1. LaV(PO4)2(SO4) [Cc]: ML-DFT (r2SCAN) bulk modulus 60 GPa
2. Cr2VBO6 [Pnma]: ML-hybrid DFT (HSE06) total (electronic + ionic) dielectric constant 10
3. tetragonal tin dioxide (100) with a cubic rubidium chloride (110) overlayer: ML-r2SCAN+rVV10 (remark: this method failed a lab check) work of separation (WoS) 0.5 J m⁻²
4. MgBi2Se4 [C2/m]: ML-r2SCAN and r2SCAN+rVV10 total (electronic + ionic) dielectric constant 35
5. FrBa2Al5Si3O16(100) slab [P1]: ML-DFT (r2SCAN) specific surface energy 1.1 J m⁻²
6. Na2CrSn4·4H2O [P21/c]: ML-hybrid DFT (HSE06) estimated band gap 1.9 eV
7. amorphous indium zinc oxide (Zn/(In+Zn) = 0.26): ML-r2SCAN+rVV10 (remark: a learned potential made the glass) Young's modulus of elasticity 106 GPa
8. rock-salt erbium arsenide (100) contact to cubic barium oxide (100), coincidence cell 2: ML-r2SCAN+rVV10 with HSE06 band edges (remark: this method failed a lab check; 4f levels left out) n-SBH 0.5 eV
9. Ag2ReCl6 [P21212]: ML-r2SCAN+rVV10 estimated band gap 1.4 eV
10. ScTa2Fe9 [R-3m]: ML-DFT (r2SCAN) intraband plasma frequency 2.9 eV
11. LuPd4Te2 [P42/mnm], Pd_i migration, path: the easiest: ML-r2SCAN on a learned potential's paths migration energy barrier 0.5 eV
12. Sr6Pt5In [P4/mmm]: ML-DFT (r2SCAN) estimated band gap 0.0 eV
13. Al0.3125In0.6875P/Ga0.375Al0.625As grown on Zn0.25Mg0.75S(001): ML-HSE06 + spin-orbit coupling (remark: this method failed a lab check) E_c(Al0.625Ga0.375As) - E_c(In0.6875Al0.3125P) 0.0 eV
14. 1L-GeSe contacted by silver(110): ML-r2SCAN+rVV10 with HSE06 band edges (remark: this method failed a lab check) n-SBH 0.7 eV
15. ScTi2NbN4 [R-3m]: ML-DFT (r2SCAN) bulk modulus 279 GPa
16. rock-salt lithium iodide (111)/rhombohedral yttrium oxyfluoride (0001) heterostructure: ML-r2SCAN+rVV10 with HSE06 band edges E_v(LiI) - E_v(YOF) 2.3 eV
17. amorphous Si26S47Te27: ML-r2SCAN+rVV10 (remark: a learned potential made the glass) gravimetric density 3.0 g/cc
18. Sn2TeS [P21/c]: ML-r2SCAN+rVV10 heat of formation -0.4 eV/atom
19. amorphous Al35Ti33Ca20Si12 oxide: ML-DFT (r2SCAN) (remark: a learned potential made the glass) static dielectric constant ε_0 13
20. Sr2GeNbO6 [Fm-3m]: ML-DFT (r2SCAN) estimated band gap 0.0 eV
21. BaCa3ZnSi2P6(100) slab [Pna21], from the bulk band edges: ML-hybrid DFT (HSE06) VBM depth below vacuum 4.1 eV
22. Cu2CrO5 [C2/m]: ML-r2SCAN+U conduction-band effective mass 5 m0
23. Ba2Sr6Co3As8Rh9 [Pma2]: ML-DFT (r2SCAN) intraband plasma frequency 2.0 eV
24. CaNiAs2O7 [C2]: ML-r2SCAN+U rigidity modulus 43 GPa
25. Nb3S4 [P63/m], pair of Nb_S and S_Nb antisite defects, charge: 0: ML-DFT (r2SCAN) site-exchange energy for two neighboring atoms 7.8 eV
26. V4SbAsO12 [C222]: ML-hybrid DFT (HSE06) ε_∞ 3.8
27. CoCeF6 [R-3]: ML-r2SCAN+U and HSE06 ε_∞ 2.5
28. amorphous Ta0.49Ti0.29Si0.15La0.07Ox: ML-r2SCAN+rVV10 (remark: a learned potential made the glass) Young's modulus of elasticity 90 GPa
29. amorphous Se0.82Zn0.13Sn0.05: ML-r2SCAN+rVV10 (remark: a learned potential made the glass) Young's modulus of elasticity 17 GPa
30. AgAuGe2Cl6 [P1]: ML-DD-r2SCANH with spin-orbit coupling estimated band gap 5.0 eV
31. NaYPt6Al2B2 [P6/mmm], (11-21) surface: ML-DFT (r2SCAN) specific surface energy 1.5 J m⁻²
32. Lu3Si5 on InGaP2(001): ML-DFT (r2SCAN) interfacial energy per unit area (γ_int) -0.1 J m⁻²